A machine-learned model estimated all of the following values to approximate the stated functional; they are not calculations or measurements. Some random noise has been added.

With exchange and correlation described by estimated r2SCAN meta-GGA, the separation energy per unit area (after relaxation, impurity kept on the side that minimizes the energy) for the Ag(111)-on-Ti-terminated Ti₂AlC(0001) interface carrying 3.1 S atoms per square nanometre (remark: not checked against measurements) is 1.8 J/m2.
This section concerns N occupying one Si site at an interface site in the Ti (hcp)/Si(001) stack (remark: an idealized interface), whose interfacial segregation energy in estimated r2SCAN meta-GGA is -3.5 eV.
Question: For Bi_O–Al_i in alpha-alumina, what is the E_bind (neutral pair from neutral constituents, > 0 is attractive) in estimated HSE06 hybrid DFT? Answer: 4.8 eV.
The best-site segregation energy obtained with estimated r2SCAN meta-GGA for N at an interstitial site in the interfacial region of ZrAg/Si(001) (remark: an idealized interface) is -2.9 eV.
For the dopant segregation energy of the CaGe/Si(001) interface with In substituting for Si (remark: an idealized interface), estimated r2SCAN meta-GGA yields -1.2 eV.
[estimated HSE06 hybrid DFT] The pair binding energy (energy released on pairing) for neutral defects for interstitial O next to interstitial Ti in wurtzite ZnO (P63mc) is 4.6 eV.
Based on estimated HSE06 hybrid DFT, the capture energy (drop in energy on adding one neutral interstitial to the neutral cluster) for an extra Mo atom between lattice sites added to a single C4V defect in diamond cubic Si is estimated at 2.46 eV.
The pair binding energy for neutral defects (energy released on pairing) that estimated HSE06 hybrid DFT assigns to Ag(Ge)–Zn(i) in diamond-cubic Ge (Fd-3m) is 1.71 eV.
Our estimated r2SCAN meta-GGA estimate of the interfacial segregation energy for the Sn_Si substitutional defect sitting between the a-HfO₂ film and the Si(001) surface (remark: an idealized interface; a learned potential made the glass) is -0.1 eV.
For the pairing energy (neutral defects, positive if bound) of Ru_i–v_O in ZnO, estimated HSE06 hybrid DFT yields 2.01 eV.
Next is Bi at a site normally held by Si at the interface between CuAl and Si(110) (remark: an idealized interface), where estimated r2SCAN meta-GGA puts the dopant segregation energy at -1.3 eV.
Density functional theory with estimated r2SCAN meta-GGA puts the impurity-modified work of separation for the Re(0001)/baddeleyite-type ZrO₂(1̄11) interface with 5.3e14 Cl atoms per square centimetre (remark: not checked against measurements) at 0.0 J/m2.
Evaluating the E_bind (positive = bound) for neutral pair from neutral constituents for interstitial Cl next to interstitial Zr in zinc-blende GaP (F-43m) with estimated HSE06 hybrid DFT gives 1.8 eV.
Using estimated HSE06 hybrid DFT, we find that the binding energy of the complex for neutral pair from neutral constituents (energy cost of separating the pair) for the ($\mathrm{Pt_{i}}$ + $\mathrm{O_{As}}$) complex in CuAu-I ordered In$_{0.5}$Ga$_{0.5}$As (an ordered alloy) is 0.5 eV.
For reference, the estimated HSE06 hybrid DFT pair binding energy (positive if bound) for neutral pair from neutral constituents for the Ag-Mn pair (Ag_{Zr}–Mn_{Hf}) in ordered Hf0.5Zr0.5O2 (#7, alloy in an ordered configuration) is 1.05 eV.
Modelling the Na–Sb complex (NaSi–SbC) in 3C-silicon carbide with estimated HSE06 hybrid DFT, one finds that the Eb for neutral defects (energy released on pairing) is 4.25 eV.
